* BaHfSe3 (C2/c, #15): ML-r2SCAN+rVV10 average electron effective mass 0.39 m₀
* amorphous Si0.9Y0.1O1.698N0.168: an ML model of a learned potential density ρ 2.56 g/cm3
* InAlAs2(001)–ZrB2 interface: ML-r2SCAN γ_int 1.62 J m⁻²
* LaMo2SbO9 (C2/c, #15), terbium on the lanthanum site: an ML model of the study of a defect (r2SCAN, against HSE06's band edges, with one trapped carrier's self-interaction removed) (remark: further charges may be stable) formation energy of the defect with the Fermi level at mid-gap, under growth conditions that favour it 0.43 eV
* TlInGe6Se16 (I-42d): ML-r2SCAN+rVV10 (remark: without LO-TO splitting) highest optical phonon frequency at Γ 313 1/cm
* amorphous 29.9Al2O3–54HfO2–16.1Sc2O3 (mol%): ML-r2SCAN+rVV10 (remark: a learned potential made the glass) formation energy per atom -3.56 eV atom⁻¹
* NiTe2–ML MoSSe (Se side down) interface: ML-r2SCAN+rVV10 with HSE06 band edges (remark: this method failed a lab check) n-type Schottky barrier height 0.96 eV
* Al0.5Ga0.5As0.625Sb0.375/InAs0.25P0.75 on GaP0.4375Sb0.5625(001): ML-HSE06 + SOC (remark: this method failed a lab check) valence band step from InAs0.25P0.75 to Al0.5Ga0.5As0.625Sb0.375 0.37 eV
* CuAl5Te4S4 (P1, #1), neutral aluminum vacancy, μ_Al at the Al-rich limit: ML-r2SCAN formation energy E_f 3.47 eV
* Pb(111) on MgF2(100) (rutile structure): ML-r2SCAN+rVV10 (remark: this method failed a lab check) interfacial cleavage energy 0.21 J m⁻²
* YNi3 (Fm-3m): ML-r2SCAN predicted energy gap 0.00 eV
* amorphous Ge67Ti33 oxide: ML-r2SCAN with HSE06's shift (remark: a learned potential made the glass; this method failed a lab check) predicted optical band gap Eg from the Tauc plot 4.71 eV
* Tm3Rh2Ge2 (Pbcm, #57), (120) surface plane: ML-r2SCAN surface energy γ 1.45 J m⁻²
* CaHf0.5Ti0.5O3/NaTa0.75Nb0.25O3 on La0.5Bi0.5AlO3(001): an ML model of a dielectric-dependent hybrid + SOC (remark: this method failed a lab check) conduction band step from CaHf0.5Ti0.5O3 to NaTa0.75Nb0.25O3 -0.89 eV
* calcium monoaluminate (Ama2, #40): ML-r2SCAN average electron effective mass 0.48 m₀
* ZnBi2Nb2O9 (Cmc21), (111) surface: ML-r2SCAN surface energy γ 0.92 J m⁻²
* amorphous Zr0.83La0.17O1.615N0.2: ML-r2SCAN+rVV10 (remark: a learned potential made the glass) density ρ 5.64 g/cm3
* amorphous 54Al2O3–26Sc2O3–20Ta2O5 (mol%): ML-r2SCAN+rVV10 (remark: a learned potential made the glass) formation energy per atom -3.33 eV atom⁻¹
* LiYb2F7 (Cmm2), (011) surface: ML-r2SCAN IP 7.63 eV
* AuFeHf2O7 (P-1, #2), (010) surface plane, from the bulk band edges: ML-r2SCAN+U IP 6.81 eV
* IrOs/amorphous ZrO2: ML-r2SCAN (remark: a learned potential made the glass; this method failed a lab check) effective work function (EWF) 4.63 eV
* Ca(111) on top of ZnO(10−10) (wurtzite type): ML-r2SCAN+rVV10 with HSE06 band edges n-type Schottky barrier height -0.41 eV
* CaPdGaGe2 (I4mm, #107), neutral calcium vacancy, μ_Ca at the Ca-rich limit: ML-r2SCAN formation energy E_f 3.16 eV
* SrMg2As2 (C2/c, #15), (11-1) surface plane, from the bulk band edges: ML-r2SCAN IP 3.87 eV